Surrogate-model predictions

ML-r2SCAN run on α-Al2O3, W interstitial with charge +3 finished: migration energy = 3.68 eV
ML-r2SCAN run on Cu2O (Pn-3m), Zn interstitial in the 0 charge state, cuprite finished: migration energy = 0.43 eV
estimated r2SCAN run on CdTe (F-43m), vacancy-mediated I_Te (V_Te partner), q = -1, zinc-blende finished: long-range migration barrier = 1.86 eV
surrogate r2SCAN run on quartz-type GeO2, C interstitial, q = 0 finished: rate-limiting migration barrier = 2.25 eV
surrogate HSE06 run on zinc-blende ZnTe, Al atom at an interstitial site [+1] finished: migration barrier = 0.95 eV
surrogate HSE06 run on HfO2 (P21/c), As_Hf-V_Hf pair in the -3 charge state, monoclinic finished: energy barrier for diffusion (excluding formation) = 3.89 eV
ML-predicted r2SCAN run on MgO (Fm-3m), mobile interstitial Cl [-1], rock-salt finished: migration barrier = 1.46 eV
ML-HSE06 run on zinc-blende ZnSe, interstitial Au in charge state -1 finished: migration barrier = 0.77 eV
surrogate r2SCAN run on YOF (R-3m), Fe_Y + V_Y complex with charge -2, rhombohedral finished: energy barrier for diffusion (excluding formation) = 3.22 eV
ML-r2SCAN run on bixbyite Y2O3, Ni on the Y site paired with a Y vacancy with charge -4 finished: migration barrier = 2.18 eV
surrogate r2SCAN run on Ag (Fm-3m), substitutional Ba on the Ag sublattice diffusing with a Ag vacancy, fcc finished: migration barrier = 1.21 eV
surrogate r2SCAN run on MoS2 (P63/mmc), interstitial Ta in the 0 charge state, bulk 2H finished: energy barrier for diffusion (excluding formation) = 1.59 eV
surrogate r2SCAN run on YF3, interstitial N atoms carrying total charge +3, orthorhombic finished: rate-limiting migration barrier = 1.16 eV
ML-r2SCAN run on Si2N2O, S_i carrying total charge +2, orthorhombic finished: migration energy = 0.98 eV
surrogate r2SCAN run on bulk 2H-WSe2, Ni interstitial carrying total charge +1 finished: migration enthalpy = 0.92 eV
ML-predicted r2SCAN run on zinc-blende BAs, interstitial Mn carrying total charge +1 finished: hopping barrier for long-range diffusion = 1.87 eV
estimated HSE06 run on ZrO2 (P21/c), Al interstitial carrying total charge +1, monoclinic finished: kinetic barrier to long-range diffusion = 2.5 eV
ML-r2SCAN run on orthorhombic NiSi, Cu_Si bound to a nearest-neighbour Si vacancy finished: kinetic barrier to long-range diffusion = 1.71 eV
surrogate HSE06 run on silicon, diffusing Br interstitials carrying total charge -1 finished: migration enthalpy = 1.09 eV
ML-predicted r2SCAN run on zinc-blende GaSb, Mn_Ga bound to a nearest-neighbour Ga vacancy carrying total charge -2 finished: migration barrier = 1.55 eV
ML-HSE06 run on TiO2, Se_int with charge +6, anatase finished: migration barrier = 2.34 eV
estimated r2SCAN run on 4H-SiC, interstitial Ru, q = +1 finished: diffusion barrier = 2.57 eV
surrogate r2SCAN run on rhombohedral LaAlO3, interstitial N atom in charge state +1 finished: long-range migration barrier = 1.9 eV
surrogate HSE06 run on GaAs (F-43m), Pd migration by the interstitial mechanism, zinc-blende, charge +2 finished: kinetic barrier to long-range diffusion = 0.77 eV
estimated r2SCAN run on Ta (Im-3m), Ta-site Mg with an adjacent Ta vacancy, bcc finished: migration energy = 0.78 eV
surrogate r2SCAN run on bixbyite Sc2O3, C on interstitial sites in the +2 charge state finished: migration energy = 1.87 eV
surrogate r2SCAN run on SiO2 (P3221), Ag interstitial, q = +2, α-quartz finished: kinetic barrier to long-range diffusion = 0.16 eV
estimated HSE06 run on Y3Al5O12 (Ia-3d), I_i [-1], garnet finished: migration energy = 1.09 eV
ML-estimated r2SCAN run on CoSi2 (Fm-3m), Lu migration by the vacancy mechanism, fluorite-type, on Co's site, paired with a vacancy of Co finished: hopping barrier for long-range diffusion = 2.67 eV
ML-estimated r2SCAN run on zinc-blende ZnS, Co on interstitial sites in the +2 charge state finished: diffusion barrier = 0.52 eV
ML-predicted r2SCAN run on diamond, Co on C moving with a neighbouring V_C in the -1 charge state finished: migration energy = 7.26 eV
estimated r2SCAN run on Si3N4, +2 state of interstitial Nb atoms, β-phase finished: diffusion barrier = 0.7 eV